Machine-learning estimates, not calculations

According to ML-predicted HSE06, the first-neighbour pair formed by Li at an interstitial site and Ge occupying one Si site in α-quartz SiO2 has a binding energy (positive if they attract) (Ge_Si(0) + Li_i(+1) → Ge_Si–Li_i(+1)) of 0.02 eV.

At the ML-estimated r2SCAN level, mobile interstitial I in charge state +1 in Sc2O3 in Ia-3 (bixbyite) shows an activation energy for migration of 1.52 eV.

At the ML-predicted HSE06 level, the As_N-C_i pair in wurtzite GaN in P63mc (remark: shallow levels aren't counted) shows a E(+2/+1) − E_VBM of 1.46 eV.

According to ML-HSE06, one Y atom in place of a host Hf atom as a nearest neighbour of one N atom in an interstitial position in HfZrO4 in Pc (an ordered alloy) has a binding energy (positive if they attract) (Y_Hf(-1) + N_i(+2) → Y_Hf–N_i(+1)) of 0.55 eV.

At the ML-estimated HSE06 level, interstitially diffusing Cr in the +2 charge state in Y3Al5O12 (garnet) shows a hopping barrier for long-range diffusion of 0.85 eV.

At the ML-predicted HSE06 level, B at a site normally held by Si and the Mg_Si substitutional defect side by side in 4H-SiC (remark: shallow levels aren't counted) shows a ε(-2/-3) − E_V of 1.99 eV.

At the surrogate r2SCAN level, the +2 state of interstitially diffusing Si in zinc-blende ZnTe shows a hopping barrier for long-range diffusion of 0.79 eV.

At the surrogate HSE06 level, lanthanum replacing a molybdenum atom next to an extra, interstitial hydrogen atom in bulk 2H-MoS2 shows a pair binding energy for a Fermi level at the conduction band's bottom of 0.15 eV.

At the surrogate r2SCAN level, iron hopping via vacancies in HfO2 in Pca21 (polar orthorhombic, on Hf's site, paired with a vacancy of Hf, charge -3) shows an energy barrier for diffusion (excluding formation) of 2.85 eV.

According to ML-estimated r2SCAN, the interstitial Mn atom in charge state 0 in GeO2 in P3121 (α-quartz) has a rate-limiting migration barrier of 0.3 eV.

According to ML-estimated r2SCAN, interstitial Cr with charge 0 in BN (hexagonal) has a rate-limiting migration barrier of 0.24 eV.

At the ML-predicted HSE06 level, Cl on F's site next to Na on Ca's site in fluorite CaF2 (remark: shallow levels aren't counted) shows a 0/-1 level relative to the VBM of 2.56 eV.

At the ML-predicted HSE06 level, a complex of In on the W sublattice and substitutional Nb on the W site at nearest-neighbour separation in 2H-WS2 in P63/mmc shows a binding energy of the neutral pair of -0.23 eV.

At the estimated r2SCAN level, mobile interstitial Al in charge state 0 in orthorhombic Si2N2O shows a kinetic barrier to long-range diffusion of 0.94 eV.

According to estimated r2SCAN, migration of interstitial Re in BAs in F-43m (zinc-blende, charge +3) has a migration barrier of 2.57 eV.

At the surrogate HSE06 level, a Cu atom occupying a Zn site paired with P on the Zn site in wurtzite ZnO shows a binding energy (positive if they attract) (Cu_Zn(0) + P_Zn(+3) → Cu_Zn–P_Zn(+3)) of 0.28 eV.